ML estimates for known or invented materials (not simulated directly).

[ML-r2SCAN+U] Rb4CrAsO8 (space group No. 62): m_h = 20.6 mₑ